Estimated by a model fitted to DFT

Formula; Symmetry; System; Functional; Result
monoclinic hafnium oxide; -; Si(Hf)-Liᵢ; estimated HSE06 hybrid DFT; binding energy Eb for Fermi level at the host's own trapped hole's level (isolated defects minus complex) 0.3 eV
beta-silicon nitride; No. 176; P(Si)-Cᵢ; surrogate HSE06 hybrid DFT; binding energy Eb for P(Si) (q = +1) + Cᵢ (q = +1) → (P(Si)-Cᵢ) (q = +2) (isolated defects minus complex) -0.45 eV
4H-silicon carbide; -; Fe(Si)-Liᵢ; ML-HSE06 hybrid DFT; binding energy Eb for Fe(Si) (q = -1) + Liᵢ (q = +1) → (Fe(Si)-Liᵢ) (q = 0) (isolated defects minus complex) 1.08 eV
InP (indium phosphide); -; P-vacancy-assisted migration of P-site Te, +2 charge state; ML-predicted r2SCAN meta-GGA; migration barrier 2.49 eV
zinc-blende SiGe; -; Ag(Si)-As(Si), chemically ordered alloy; ML-estimated HSE06 hybrid DFT; binding energy Eb for Ag(Si) (q = 0) + As(Si) (q = +1) → (Ag(Si)-As(Si)) (q = +1) (isolated defects minus complex) 0.11 eV
Si (silicon); -; O(Si)-Sn(Si); ML-estimated HSE06 hybrid DFT; binding energy Eb for O(Si) (q = +2) + Sn(Si) (q = 0) → (O(Si)-Sn(Si)) (q = +2) (isolated defects minus complex) 0.68 eV
HfZrO4; Pc; Na on Zr's site next to Si on Hf's site, an ordered alloy; surrogate HSE06 hybrid DFT; binding energy Eb for neutral defects (isolated defects minus complex) 1.39 eV
bixbyite indium oxide; -; Hf(In)-Y(In); ML-predicted HSE06 hybrid DFT; binding energy Eb for neutral defects (isolated defects minus complex) 0.07 eV